Predictions of a model fitted to DFT (not simulated directly):

1. tetragonal Li<sub>2</sub>MnNiO<sub>4</sub> (No. 119): ML-r²SCAN+U m<sub>e</sub>* 1.1 m_0
2. monoclinic C<sub>2</sub>F<sub>6</sub>NaO<sub>3</sub>PSe (No. 14): ML-r²SCAN+rVV10 m<sub>e</sub>* 12 m_0
3. MgInPt2F13 (C2221): ML-r²SCAN m<sub>e</sub>* 4 m_0
4. monoclinic RaV<sub>6</sub>P<sub>2</sub>PbO<sub>18</sub> (No. 10): ML-r²SCAN+U m<sub>e</sub>* 16 m_0
5. NaLuPb2Se2O6 (P-62m): ML-r²SCAN m<sub>e</sub>* 0.6 m_0
6. monoclinic TlHgInCl<sub>2</sub> (No. 11): ML-r²SCAN+rVV10 m<sub>e</sub>* 0.4 m_0
7. rhombohedral RbUCl<sub>6</sub> (No. 166): ML-r²SCAN+U m<sub>e</sub>* 7 m_0
8. triclinic Li<sub>4</sub>MnNb<sub>2</sub>WO<sub>12</sub> (No. 1): ML-HSE06 with spin-orbit coupling where it matters m<sub>e</sub>* 0.9 m_0
9. monoclinic HfZrNi<sub>2</sub>Sn<sub>2</sub> (No. 6): ML-r²SCAN m<sub>e</sub>* 0.6 m_0
10. monoclinic Li<sub>4</sub>MnTiO<sub>6</sub> (No. 5): ML-r²SCAN+U m<sub>e</sub>* 4 m_0
11. monoclinic Ac<sub>4</sub>Ga<sub>2</sub>PN<sub>5</sub> (No. 4): ML-r²SCAN+rVV10 m<sub>e</sub>* 0.6 m_0
12. PdGeS (Pca21): ML-r²SCAN m<sub>e</sub>* 0.26 m_0
13. monoclinic Rb<sub>2</sub>K<sub>3</sub>TlCl<sub>6</sub> (No. 12): ML-r²SCAN+rVV10 m<sub>e</sub>* 0.9 m_0
14. trigonal BaY<sub>2</sub>MgHgF<sub>12</sub> (No. 149): ML-r²SCAN m<sub>e</sub>* 1.0 m_0
15. LiMoO2(PO4) (Pna21): ML-r²SCAN m<sub>e</sub>* 6 m_0
16. tetragonal CdZn<sub>2</sub>As<sub>2</sub> (No. 142): ML-r²SCAN+rVV10 m<sub>e</sub>* 0.12 m_0